Machine-learning estimates, not calculations

Task: estimate the surrogate r²SCAN+rVV10 result for CuZn(110) bonded to La2SiO5(100) (X1 oxyorthosilicate structure) (remark: this method failed a lab check: a work of adhesion's change between two substrates).
Answer: interface separation energy 0.84 J/m²

Q: What does surrogate r²SCAN+rVV10 give for anti-ThCr2Si2-type La2BiO2(101) on a rhombohedral NaLuS2(10-14) substrate (remark: this method failed a lab check: work of separation)?
A: The work of separation per unit area is 0.92 J/m².

Q: What does surrogate r²SCAN+rVV10 give for tetragonal AgIn5Se8(001) on an orthorhombic SrZrO3(010) substrate?
A: The work of separation per unit area is 0.66 J/m².

Q: What does surrogate r²SCAN+rVV10 give for orthorhombic SrRuO3(010) on a hcp Tl(0001) substrate?
A: The work of separation per unit area is 1.34 J/m².

Q: What does surrogate r²SCAN+rVV10 give for Pnma PbBr2(001) on I4/mcm TlSe(100)?
A: The work of separation per unit area is 0.33 J/m².

Task: estimate the surrogate r²SCAN+rVV10 result for fcc Au(111) on a tetragonal Pd4S(001) substrate.
Answer: work of separation per unit area 2.83 J/m²

Q: What does surrogate r²SCAN+rVV10 give for Pm-3m MgAg(110) on P42/m PdS(110) (remark: this method failed a lab check: work of separation)?
A: The work of separation per unit area is 1.94 J/m².

Q: What does surrogate r²SCAN+rVV10 give for hexagonal BN(0001) on a rhombohedral Bi4Te3(01-15) substrate?
A: The work of separation per unit area is 0.27 J/m².

Q: What does surrogate r²SCAN+rVV10 give for Pm-3m PdCu3(100) on R-3m Sr3P2O8(01-15) (remark: this method failed a lab check: work of separation)?
A: The work of separation per unit area is 1.05 J/m².

Q: What does surrogate r²SCAN+rVV10 give for L21 Co2MnAl(111) on a cubic Rb2PtCl6(111) substrate (remark: this method failed a lab check: work of separation)?
A: The work of separation per unit area is 1.36 J/m².

Q: What does surrogate r²SCAN+rVV10 give for trigonal BaZnO2(01-12) on a cubic GeTe(100) substrate?
A: The work of separation per unit area is 1.18 J/m².

Q: What does surrogate r²SCAN+rVV10 give for L12 Ni3Si(110) on a hexagonal Re(10-11) substrate?
A: The work of separation per unit area is 5.49 J/m².

Q: What does surrogate r²SCAN+rVV10 give for fcc Pd(100) on a delafossite CuCrO2(11-20) substrate (remark: this method failed a lab check: work of separation)?
A: The work of separation per unit area is 1.9 J/m².

Task: estimate the surrogate r²SCAN+rVV10 result for B2 VTc(110) on an orthorhombic AuSn4(010) substrate.
Answer: work of separation per unit area 2.69 J/m²

Task: estimate the surrogate r²SCAN+rVV10 result for fcc Ag(110) on a rhombohedral Al2O3(0001) substrate (remark: this method failed a lab check: work of separation).
Answer: work of separation per unit area 1.16 J/m²

Q: What does surrogate r²SCAN+rVV10 give for orthorhombic ZrPtGe(001) on a L12 ScRh3(100) substrate?
A: The work of separation per unit area is 4.47 J/m².

Q: What does surrogate r²SCAN+rVV10 give for tetragonal Hf3Ge2(110) on a fluorite-type PtIn2(110) substrate?
A: The work of separation per unit area is 2.83 J/m².

Task: estimate the surrogate r²SCAN+rVV10 result for rhombohedral PdCoO2(01-12) on a monoclinic HfS3(001) substrate (remark: this method failed a lab check: work of separation).
Answer: work of separation per unit area 0.54 J/m²

Task: estimate the surrogate r²SCAN+rVV10 result for monoclinic Ni3Sn4(20-1) on a hexagonal Nb4AlC3(0001) substrate.
Answer: work of separation per unit area 3.57 J/m²

Task: estimate the surrogate r²SCAN+rVV10 result for Cu3Au(111) bonded to HfO2(001) (baddeleyite structure) (remark: this method failed a lab check: a work of adhesion's change between two substrates).
Answer: interface separation energy 0.91 J/m²

Task: estimate the surrogate r²SCAN+rVV10 result for rhombohedral Ni3C(10-14) on a tetragonal Ti5Se4(110) substrate.
Answer: work of separation per unit area 2.28 J/m²

Task: estimate the surrogate r²SCAN+rVV10 result for Pna21 CdP2(110) on Pmc21 AlGaN2(100) [wurtzite (11-20)].
Answer: work of separation per unit area 0.94 J/m²

Q: What does surrogate r²SCAN+rVV10 give for cubic ScAl3(100) on a MoSi2-type TaNi2(112) substrate?
A: The work of separation per unit area is 4.61 J/m².

Q: What does surrogate r²SCAN+rVV10 give for P42/mnm Ti2N(110) on I41md TaP(001)?
A: The work of separation per unit area is 4.34 J/m².